Estimated by a model fitted to DFT

## cubic rubidium hexachloroplumbate (111)/zircon-type calcium chromate (100)
ML-estimated r2SCAN+rVV10 results
work of separation W$_{sep}$: 0.4 J/m²

## tetragonal tantalum phosphide (103)/rhombohedral PdCoO$_2$(01$\bar{1}$2)
ML-estimated r2SCAN+rVV10 results
work of separation W$_{sep}$: 1.7 J/m²

## cubic beryllium sulfide (100)/defect chalcopyrite zinc aluminum selenide (100)
ML-estimated r2SCAN+rVV10 results
work of separation W$_{sep}$: 0.8 J/m²

## P-4m2 InGaP2(100) [zincblende (110)] on F-43m AlP(100)
ML-estimated r2SCAN+rVV10 results
work of separation W$_{sep}$: 1.2 J/m²

## bcc molybdenum(111)/antifluorite diiridium phosphide (110)
ML-estimated r2SCAN+rVV10 results
work of separation W$_{sep}$: 4.8 J/m²

## oP$_{10}$-CrB$_4$(101)/cubic silicon(110)
ML-estimated r2SCAN+rVV10 results
remark: this method failed a lab check: work of separation
work of separation W$_{sep}$: 2.6 J/m²

## AgMg(110)/W-terminated ditungsten boride (001)
ML-estimated r2SCAN+rVV10 results
remark: this method has passed no lab check, and failed one on pairs that react
work of separation W$_{sep}$: 3.3 J/m²

## Fe(110) on B-ended Mo2B(001) (CuAl2 structure)
ML-estimated r2SCAN+rVV10 results
remark: this method has passed no lab check, and failed one on pairs that react
work of separation W$_{sep}$: 4.7 J/m²

## I-42d CuInS2(101) on F-43m CdSe(110)
ML-estimated r2SCAN+rVV10 results
work of separation W$_{sep}$: 0.7 J/m²

## orthorhombic cobalt digermanide (110)/tetragonal AlInAs$_2$(001) [zincblende (100)]
ML-estimated r2SCAN+rVV10 results
remark: this method failed a lab check: work of separation
work of separation W$_{sep}$: 1.6 J/m²

## I4/mmm VNi3(001) on P6/mmm YbSi2(11-21)
ML-estimated r2SCAN+rVV10 results
work of separation W$_{sep}$: 3.5 J/m²

## A15 trichromium silicide (111)/MAX-phase Ti$_2$AlN(0001)
ML-estimated r2SCAN+rVV10 results
work of separation W$_{sep}$: 4.9 J/m²

## Fm-3m Ir2P(110) on P-43m Cu3VSe4(110)
ML-estimated r2SCAN+rVV10 results
remark: this method failed a lab check: work of separation
work of separation W$_{sep}$: 1.4 J/m²

## titanium disilicide (001) (Fddd)/tetragonal BaNb$_4$O$_6$(100)
ML-estimated r2SCAN+rVV10 results
work of separation W$_{sep}$: 3.2 J/m²

## rhombohedral Ti$_5$Al$_2$C$_3$(0001)/B2 TiRe(100)
ML-estimated r2SCAN+rVV10 results
work of separation W$_{sep}$: 5.1 J/m²

## lanthanum(001)/B-terminated dimolybdenum boride (001)
ML-estimated r2SCAN+rVV10 results
remark: this method has passed no lab check, and failed one on pairs that react
work of separation W$_{sep}$: 2.9 J/m²